Machine-learning estimates, not calculations

According to ML-r²SCAN+rVV10, hexagonal Nb<sub>3</sub>Se<sub>4</sub> (10-10) deposited on NaCl-type NaH (100) (remark: this method failed a lab check: work of separation) has a work of separation per unit area of 1 J/m².
At the ML-r²SCAN+rVV10 level, orthorhombic CaZrO<sub>3</sub> (010) deposited on tetragonal ThOS (001) shows a work of separation per unit area of 1 J/m².
According to ML-r²SCAN+rVV10, fluorite-type DyH<sub>2</sub> (111) deposited on tetragonal Cs<sub>2</sub>HgO<sub>2</sub> (001) (remark: this method failed a lab check: work of separation) has a work of separation per unit area of 0.43 J/m².
At the ML-r²SCAN+rVV10 level, cubic PtAl (100) deposited on B1 KI (100) (remark: this method failed a lab check: work of separation) shows a work of separation per unit area of 0.61 J/m².
At the ML-r²SCAN+rVV10 level, hexagonal VP (10-10) deposited on monoclinic LaNbO<sub>4</sub> (110) (remark: this method failed a lab check: work of separation) shows a work of separation per unit area of 0.49 J/m².
At the ML-r²SCAN+rVV10 level, R-3c AlF3(11-20) on Pnma SrZnO2(001) shows a work of separation per unit area of 1.55 J/m².
According to ML-r²SCAN+rVV10, bcc Nb (110) deposited on α-Pt<sub>2</sub>Si (101) has a work of separation per unit area of 3.84 J/m².
According to ML-r²SCAN+rVV10, Pm-3m Mg3NF3(100) on Pnma BaH2(001) has a work of separation per unit area of 0.79 J/m².
At the ML-r²SCAN+rVV10 level, benitoite-type BaTiSi<sub>3</sub>O<sub>9</sub> (0001) deposited on rhombohedral Ba<sub>2</sub>NF (0001) shows a work of separation per unit area of 1.44 J/m².
At the ML-r²SCAN+rVV10 level, cubic ScPdSb (110) deposited on cubic ScNiSb (110) shows a work of separation per unit area of 3.25 J/m².
At the ML-r²SCAN+rVV10 level, α-Pt<sub>2</sub>Si (101) deposited on tetragonal Co<sub>2</sub>B (101) shows a work of separation per unit area of 3.41 J/m².
At the ML-r²SCAN+rVV10 level, cubic HfO<sub>2</sub> (110) deposited on cubic InP (110) shows a work of separation per unit area of 0.77 J/m².